Rough figures, taken from calculations and perturbed at random.

The approximate dielectric-dependent hybrid + SOC number for the valence band offset E<sub>v</sub>(NaTaO<sub>3</sub>) − E<sub>v</sub>(K<sub>0.5</sub>Ag<sub>0.5</sub>NbO<sub>3</sub>) of the NaTaO<sub>3</sub>/K<sub>x</sub>Ag<sub>1−x</sub>NbO<sub>3</sub> (x = 0.5) interface, coherently strained to (001)-oriented K<sub>0.5</sub>Ag<sub>0.5</sub>NbO<sub>3</sub> is -0.3 eV.
Based on approximate dielectric-dependent hybrid + SOC, the valence band offset E<sub>v</sub>(LaScO<sub>3</sub>) − E<sub>v</sub>(La<sub>0.5</sub>Y<sub>0.5</sub>Al<sub>0.5</sub>Lu<sub>0.5</sub>O<sub>3</sub>) for LaScO3/La0.5Y0.5Al0.5Lu0.5O3 on La0.5Y0.5Al0.5Lu0.5O3(001) is estimated at -0.10 eV.
Approximate HSE06 + SOC valence band offset E<sub>v</sub>(CdSe<sub>0.25</sub>Te<sub>0.75</sub>) − E<sub>v</sub>(InSb) for the CdSe<sub>1−x</sub>Te<sub>x</sub> (x = 0.75)/InSb interface, coherently strained to (110)-oriented InSb: about -0.78 eV.
With exchange and correlation described by approximate HSE06 + SOC, the valence band offset E<sub>v</sub>(In<sub>0.625</sub>Al<sub>0.375</sub>As<sub>0.625</sub>Sb<sub>0.375</sub>) − E<sub>v</sub>(GaAs<sub>0.125</sub>Sb<sub>0.875</sub>) for the In<sub>0.625</sub>Al<sub>0.375</sub>As<sub>0.625</sub>Sb<sub>0.375</sub>/GaAs<sub>1−x</sub>Sb<sub>x</sub> (x = 0.875) interface, coherently strained to (001)-oriented InP is about -0.27 eV.
Approximate HSE06 + SOC | the Si<sub>1−x</sub>Ge<sub>x</sub> (x = 0.1875)/Ge interface, coherently strained to (001)-oriented Ge | valence band offset E<sub>v</sub>(Si<sub>0.8125</sub>Ge<sub>0.1875</sub>) − E<sub>v</sub>(Ge) | about -0.41 eV
Density functional theory with approximate HSE06 + SOC puts the valence band offset E<sub>v</sub>(AlAs<sub>0.8125</sub>P<sub>0.1875</sub>) − E<sub>v</sub>(Ge) for the AlAs<sub>1−x</sub>P<sub>x</sub> (x = 0.1875)/Ge interface, coherently strained to (110)-oriented GaAs at about -1.44 eV.
[approximate dielectric-dependent hybrid + SOC] The valence band offset E<sub>v</sub>(Sr<sub>0.5</sub>Pb<sub>0.5</sub>Zr<sub>0.25</sub>Hf<sub>0.75</sub>O<sub>3</sub>) − E<sub>v</sub>(BiScO<sub>3</sub>) for the Sr<sub>0.5</sub>Pb<sub>0.5</sub>Zr<sub>0.25</sub>Hf<sub>0.75</sub>O<sub>3</sub>/BiScO<sub>3</sub> interface, coherently strained to (001)-oriented LaInO<sub>3</sub> is about 0.24 eV.
Approximate HSE06 + SOC | the In<sub>x</sub>Al<sub>1−x</sub>P (x = 0.625)/In<sub>x</sub>Al<sub>1−x</sub>As (x = 0.4375) interface, coherently strained to (001)-oriented In<sub>0.625</sub>Al<sub>0.375</sub>P | valence band offset E<sub>v</sub>(In<sub>0.625</sub>Al<sub>0.375</sub>P) − E<sub>v</sub>(In<sub>0.4375</sub>Al<sub>0.5625</sub>As) | about -0.4 eV
If approximate HSE06 + SOC is used for the MgS/MgS<sub>1−x</sub>Se<sub>x</sub> (x = 0.125) interface, coherently strained to (001)-oriented Zn<sub>0.1875</sub>Mg<sub>0.8125</sub>S, the resulting valence band offset E<sub>v</sub>(MgS) − E<sub>v</sub>(MgS<sub>0.875</sub>Se<sub>0.125</sub>) is -0.14 eV.
For the Si<sub>1−x</sub>Ge<sub>x</sub> (x = 0.65625)/Si<sub>1−x</sub>Ge<sub>x</sub> (x = 0.90625) interface, coherently strained to (001)-oriented Ge, the valence band offset E<sub>v</sub>(Si<sub>0.34375</sub>Ge<sub>0.65625</sub>) − E<sub>v</sub>(Si<sub>0.09375</sub>Ge<sub>0.90625</sub>) at the approximate HSE06 + SOC level of theory is about 0.00 eV.
